# Learned estimates of DFT results for possibly hypothetical materials (not simulated directly)

When Sr3La2Sb4 (C2/c) is calculated with ML-r²SCAN+rVV10, the electron density of states mass is 1.25 m_e. When Tb2Zn2S5 (C2) (at 300 K) is calculated with ML-DFT-r2SCAN, the median speed (heat carriers) is 2.28 km/s.